Q: What does ML-r²SCAN+rVV10 give for VH2(111) deposited on Cu2HgSiTe4(001) (remark: this method failed a lab check)?
A: The work of separation W_sep is 0.65 J/m².

Q: What does ML-r²SCAN+U+rVV10 give for Cs4FeS3 (space group P-1)?
A: The elastic shear modulus is 8.1 GPa.

Task: estimate the ML-r²SCAN+rVV10 result for ZrWO4 (space group C2).
Answer: formation energy from the elements -2.87 eV atom⁻¹

Q: What does ML-r²SCAN+rVV10 give for the (210) surface of Zn(NH3)CO3 (space group Pna21)?
A: The E_vac − E_VBM is 6.39 eV.

Q: What does ML-HSE06 give for Cs2Ba3Ti4O11F2 (space group Fmm2)?
A: The predicted E_g is 3.63 eV.

Task: estimate the ML-HSE06 result for Ba5Hf12N18 (space group P-31m).
Answer: predicted E_g 0.00 eV

Task: estimate the ML-r²SCAN+rVV10 with HSE06 band edges result for AgCl(100) deposited on HgF2(100).
Answer: valence band offset (AgCl relative to HgF2) 1.57 eV

Task: estimate the ML-r2SCAN result for Sr16Hf7PoO32 (space group Cm) (remark: without LO-TO splitting).
Answer: highest optical phonon frequency at Γ 727 cm-1

Task: estimate the ML-r²SCAN+rVV10 result for C2H6Cl6O2 (space group Pca21).
Answer: conduction-band effective mass 4.8 m0

Q: What does ML-r²SCAN+rVV10 give for ordered ZnSi1.5Ge0.5NiO6 (space group P21/m)?
A: The predicted E_g is 2.76 eV.

Q: What does ML-r2SCAN give for the a-SiO2/tungsten oxide/a-HfO2 heterostructure (remark: a learned potential made the glass; this method failed a lab check; the HfO2 is largely crystalline)?
A: The shift in threshold voltage is -0.222 V.

Task: estimate the ML-r2SCAN result for SnCaAu2Zn2 (space group P-3m1).
Answer: B_0 72 GPa